Formula	Space group	Theory	Predicted bandgap [eV]
Sr15Ga12Si8	P31m	ML-DFT-r2SCAN	0.00
Be3ZnGeTe4Se2	P-43m	ML-DFT-r2SCAN	0.51
thallous molybdate	Fd-3m, #227	ML-DFT-r2SCAN	3.36
AlAu6Zr2	C2/m, #12	ML-DFT-r2SCAN	0.00